{"formula": "YB₂(101̄1)/In(101) interface", "xc": "ML-r2SCAN+rVV10", "remark": "this method failed a lab check", "work of separation [J m-2]": 1.8}
{"formula": "MgF₂(101)/Ag(001) interface", "xc": "ML-r2SCAN+rVV10", "remark": "this method failed a lab check", "work of separation [J m-2]": 0.5}
{"formula": "Cd(0001) on V-ended VB2(0001) (aluminium diboride structure)", "xc": "ML-r2SCAN+rVV10", "remark": "this method failed a lab check", "work of separation [J m-2]": 3.0}
{"formula": "Ca(001) on Pt2Si(101) (ThH2 structure)", "xc": "ML-r2SCAN+rVV10", "remark": "this method failed a lab check", "work of separation [J m-2]": 2.6}
{"formula": "PdCoO₂(011̄2)/Ni(111) interface", "xc": "ML-r2SCAN+rVV10", "remark": "this method failed a lab check", "work of separation [J m-2]": 2.6}
{"formula": "C54-type TiSi₂(010)/Al(001) interface", "xc": "ML-r2SCAN+rVV10", "remark": "this method failed a lab check", "work of separation [J m-2]": 2.4}
{"formula": "PdSi(111)/Re(0001) interface", "xc": "ML-r2SCAN+rVV10", "remark": "this method failed a lab check", "work of separation [J m-2]": 3.8}
{"formula": "Li(110) on ZrO2(110) (polar orthorhombic hafnia structure)", "xc": "ML-r2SCAN+rVV10", "remark": "this method failed a lab check", "work of separation [J m-2]": 1.6}
{"formula": "Nb₂O₅(100)/Be(0001) interface", "xc": "ML-r2SCAN+rVV10", "remark": "this method failed a lab check", "work of separation [J m-2]": 1.2}
{"formula": "Sc-ended ScB₂(0001)/V(110) interface", "xc": "ML-r2SCAN+rVV10", "remark": "this method failed a lab check", "work of separation [J m-2]": 3.7}
{"formula": "CuAu(101) on LaOBr(001) (matlockite structure)", "xc": "ML-r2SCAN+rVV10", "remark": "this method failed a lab check", "work of separation [J m-2]": 0.4}
{"formula": "Pd(001) on V-ended SrVO3(001) (cubic perovskite structure)", "xc": "ML-r2SCAN+rVV10", "remark": "this method failed a lab check", "work of separation [J m-2]": 1.6}
{"formula": "YF₃(001)/Zn(0001) interface", "xc": "ML-r2SCAN+rVV10", "remark": "this method failed a lab check", "work of separation [J m-2]": 0.4}
{"formula": "polar orthorhombic hafnia-type ZrO₂(100)/Pt₃Sn(111) interface", "xc": "ML-r2SCAN+rVV10", "remark": "this method failed a lab check", "work of separation [J m-2]": 1.0}
{"formula": "TiO2-ended SrTiO₃(001)/Cr(110) interface", "xc": "ML-r2SCAN+rVV10", "remark": "this method failed a lab check", "work of separation [J m-2]": 2.0}
{"formula": "Ti-ended Ti₃AlC₂(0001)/Cu₃Au(111) interface", "xc": "ML-r2SCAN+rVV10", "remark": "this method failed a lab check", "work of separation [J m-2]": 4.1}
{"formula": "Cr(110) on Mg-ended KMgF3(001) (cubic perovskite structure)", "xc": "ML-r2SCAN+rVV10", "remark": "this method failed a lab check", "work of separation [J m-2]": 0.6}
{"formula": "HfSi₂(111)/Bi(0001) interface", "xc": "ML-r2SCAN+rVV10", "remark": "this method failed a lab check", "work of separation [J m-2]": 0.7}
{"formula": "Bi(0001) on TiO2-ended SrTiO3(001) (cubic perovskite structure)", "xc": "ML-r2SCAN+rVV10", "remark": "this method failed a lab check", "work of separation [J m-2]": 0.4}
{"formula": "AlF₃(011̄2)/Ba(110) interface", "xc": "ML-r2SCAN+rVV10", "remark": "this method failed a lab check", "work of separation [J m-2]": 1.1}
{"formula": "C-ended WC(0001)/Pt₃Sn(111) interface", "xc": "ML-r2SCAN+rVV10", "remark": "this method failed a lab check", "work of separation [J m-2]": 3.8}
{"formula": "ZrSi(111)/In(101) interface", "xc": "ML-r2SCAN+rVV10", "remark": "this method failed a lab check", "work of separation [J m-2]": 1.7}
{"formula": "NaTaO₃(120)/Ir(111) interface", "xc": "ML-r2SCAN+rVV10", "remark": "this method failed a lab check", "work of separation [J m-2]": 0.9}
{"formula": "Ta₃N₅(110)/Ru(0001) interface", "xc": "ML-r2SCAN+rVV10", "remark": "this method failed a lab check", "work of separation [J m-2]": 2.3}
{"formula": "tetragonal zirconia-type ZrO₂(001)/CoAl(110) interface", "xc": "ML-r2SCAN+rVV10", "remark": "this method failed a lab check", "work of separation [J m-2]": 1.4}
{"formula": "In(101) on CaTiO3(100) (orthorhombic perovskite structure)", "xc": "ML-r2SCAN+rVV10", "remark": "this method failed a lab check", "work of separation [J m-2]": 0.6}
{"formula": "Ba(110) on LaGaO3(010) (orthorhombic perovskite structure)", "xc": "ML-r2SCAN+rVV10", "remark": "this method failed a lab check", "work of separation [J m-2]": 2.6}
{"formula": "TiO2-ended BaTiO₃(001)/Ta(110) interface", "xc": "ML-r2SCAN+rVV10", "remark": "this method failed a lab check", "work of separation [J m-2]": 3.2}
{"formula": "Mg-ended KMgF₃(001)/In(101) interface", "xc": "ML-r2SCAN+rVV10", "remark": "this method failed a lab check", "work of separation [J m-2]": 0.3}
{"formula": "PtSi(111)/Au(111) interface", "xc": "ML-r2SCAN+rVV10", "remark": "this method failed a lab check", "work of separation [J m-2]": 2.3}
{"formula": "CeO₂(110)/RuAl(110) interface", "xc": "ML-r2SCAN+rVV10", "remark": "this method failed a lab check", "work of separation [J m-2]": 1.8}
{"formula": "Sn-ended CaSnO₃(010)/Al(111) interface", "xc": "ML-r2SCAN+rVV10", "remark": "this method failed a lab check", "work of separation [J m-2]": 2.2}